# Output of a DFT surrogate

Mn3Cr10B8C3 (Pnma), neutral C vacancy, C-rich | ML-r²SCAN | change in net magnetisation 0.65 μB
Ba2RaSc12V6Te33 (P-1), neutral Ra vacancy, Ra-rich | ML-r2SCAN+U | change in net magnetisation -1.60 μB
Ho<sub>5</sub>Pt<sub>2</sub>Te<sub>2</sub> (Cmcm), v<sub>Pt</sub><sup>×</sup>, Pt-rich | ML-r²SCAN (remark: 4f moments left out) | change in net magnetisation 0.00 μB
ZnNiSi<sub>4</sub> (P4/mmm), v<sub>Ni</sub><sup>×</sup>, Ni-rich | ML-r²SCAN | change in net magnetisation 0.00 μB
LaBe<sub>2</sub>C<sub>2</sub> (P4/mbm), v<sub>C</sub><sup>×</sup>, C-rich | ML-r²SCAN | change in net magnetisation 0.00 μB
P<sub>2</sub>Te<sub>2</sub>O<sub>9</sub> (Cc), v<sub>Te</sub><sup>×</sup>, Te-rich | ML-r²SCAN | change in net magnetisation 0.54 μB
Rb2NaVS4 (Fddd), neutral Na vacancy, Na-rich | ML-r2SCAN+rVV10 | change in net magnetisation 0.86 μB
Sc<sub>5</sub>MgSe (R-3), v<sub>Mg</sub><sup>×</sup>, Mg-rich | ML-r²SCAN | change in net magnetisation 0.02 μB
Cu<sub>3</sub>PdCl (Pm-3m), v<sub>Cl</sub><sup>×</sup>, Cl-rich | ML-r²SCAN | change in net magnetisation 0.01 μB
MgCdTe2P4 (I-4), neutral Mg vacancy, Mg-rich | ML-r²SCAN | change in net magnetisation 0.00 μB
Ru<sub>3</sub>Ga (P6<sub>3</sub>/mmc), v<sub>Ga</sub><sup>×</sup>, Ga-rich | ML-r²SCAN | change in net magnetisation 0.10 μB
Sc<sub>2</sub>Mg<sub>2</sub>Cu<sub>2</sub>AuZn (P-4m2), v<sub>Sc</sub><sup>×</sup>, Sc-rich | ML-r²SCAN | change in net magnetisation 0.00 μB